Values estimated by a neural network for real and hypothetical materials (not simulated directly):

formula, symmetry, system, functional, result
Ba₃Ca₉Te₆Se₂S₄, No. 2, -, ML-r2SCAN+rVV10, mean lattice thermal conductivity with one isotope of each element at 300 K by the Boltzmann equation in r2SCAN 2.78 W/(m K)
CaMoSnO4, Imma, at 300 K, ML-r2SCAN+U, isotopically pure lattice thermal conductivity 6.0 W/(m K)
LuY₂Ga₃O₉, No. 185, T = 300 K, ML-DFT-r2SCAN, isotopically pure lattice thermal conductivity 10.7 W/(m K)
CsLuTe2, R-3m, at 300 K, ML-r2SCAN+rVV10, isotopically pure lattice thermal conductivity 2.31 W/(m K)
Sr₃AlAs₃, No. 64, T = 300 K, ML-DFT-r2SCAN, isotopically pure lattice thermal conductivity 1.75 W/(m K)
Sc₆UO₁₂, No. 148, T = 300 K, ML-DFT-r2SCAN, isotopically pure lattice thermal conductivity 5.7 W/(m K)
double perovskite Sr₂NdSbO₆, -, T = 300 K, ML-DFT-r2SCAN, isotopically pure lattice thermal conductivity 2.63 W/(m K)
CaB₂S₄O₁₆, No. 53, T = 300 K, ML-DFT-r2SCAN, isotopically pure lattice thermal conductivity 1.65 W/(m K)
CaCe₂O₅, No. 63, T = 300 K, ML-r2SCAN+U, isotopically pure lattice thermal conductivity 5.6 W/(m K)
Co₃Sb₄O₆F₆, No. 146, T = 300 K, ML-r2SCAN+U, isotopically pure lattice thermal conductivity 1.40 W/(m K)
ordered CaHfZn₀.₅Cd₀.₅S₄, No. 91, -, ML-DFT-r2SCAN, mean lattice thermal conductivity with one isotope of each element at 300 K by the Boltzmann equation in r2SCAN 2.44 W/(m K)
Mg₃AlRhO₆, No. 160, T = 300 K, ML-DFT-r2SCAN, isotopically pure lattice thermal conductivity 32 W/(m K)
Ti₃Cd₂Ga₆HgN₁₂, No. 150, temperature: 300, ML-r2SCAN+rVV10, mean lattice thermal conductivity with one isotope of each element at 300 K by the Boltzmann equation in r2SCAN 14.1 W/(m K)
BiGa₂O₅, No. 7, -, ML-DFT-r2SCAN, mean lattice thermal conductivity with one isotope of each element at 300 K by the Boltzmann equation in r2SCAN 2.69 W/(m K)
Zn₂AlO₂N, No. 36, T = 300 K, ML-DFT-r2SCAN, isotopically pure lattice thermal conductivity 27.9 W/(m K)
ScAl₄IrF₁₈, No. 187, -, ML-DFT-r2SCAN, mean lattice thermal conductivity with one isotope of each element at 300 K by the Boltzmann equation in r2SCAN 4.2 W/(m K)
KGaSe₂, No. 15, -, ML-DFT-r2SCAN, mean lattice thermal conductivity with one isotope of each element at 300 K by the Boltzmann equation in r2SCAN 1.07 W/(m K)
YAlBi3Rh3O12, Pm, at 300 K, ML-DFT-r2SCAN, isotopically pure lattice thermal conductivity 3.8 W/(m K)
Na₂MnSnTe₄, No. 7, T = 300 K, ML-DFT-r2SCAN, isotopically pure lattice thermal conductivity 0.71 W/(m K)
BaHo₂Al₂CdO₈, No. 8, temperature: 300, ML-DFT-r2SCAN, mean lattice thermal conductivity with one isotope of each element at 300 K by the Boltzmann equation in r2SCAN 2.75 W/(m K)
K₃ScS₃, No. 12, T = 300 K, ML-r2SCAN+rVV10, isotopically pure lattice thermal conductivity 0.93 W/(m K)
Mg3BeTe4, P-43m, -, ML-DFT-r2SCAN, mean lattice thermal conductivity with one isotope of each element at 300 K by the Boltzmann equation in r2SCAN 14.0 W/(m K)
MgCuO₂, No. 63, T = 300 K, ML-DFT-r2SCAN, isotopically pure lattice thermal conductivity 18.8 W/(m K)
BeZnSi₂As₄, No. 2, T = 300 K, ML-DFT-r2SCAN, isotopically pure lattice thermal conductivity 33 W/(m K)
ZnSiO₃ (zinc metasilicate), No. 59, T = 300 K, ML-r2SCAN+U, isotopically pure lattice thermal conductivity 5.4 W/(m K)
Mg₃Ga₂Se₆, No. 5, T = 300 K, ML-DFT-r2SCAN, isotopically pure lattice thermal conductivity 5.9 W/(m K)
BaMg₂Ni₃Rh₄Se₁₂, No. 1, temperature: 300, ML-DFT-r2SCAN, mean lattice thermal conductivity with one isotope of each element at 300 K by the Boltzmann equation in r2SCAN 1.74 W/(m K)
CeCdAsO, No. 129, T = 300 K, ML-DFT-r2SCAN, isotopically pure lattice thermal conductivity 2.98 W/(m K)
MnTi7O16, P21/m, at 300 K, ML-DFT-r2SCAN, isotopically pure lattice thermal conductivity 6.1 W/(m K)
Ga₂S₃ (digallium trisulfide), No. 9, -, ML-DFT-r2SCAN, mean lattice thermal conductivity with one isotope of each element at 300 K by the Boltzmann equation in r2SCAN 8.4 W/(m K)
Ag₃TaTe₄, No. 215, temperature: 300, ML-r2SCAN+rVV10, mean lattice thermal conductivity with one isotope of each element at 300 K by the Boltzmann equation in r2SCAN 2.13 W/(m K)
Sr7Ir4O15, R32, -, ML-DFT-r2SCAN, mean lattice thermal conductivity with one isotope of each element at 300 K by the Boltzmann equation in r2SCAN 1.83 W/(m K)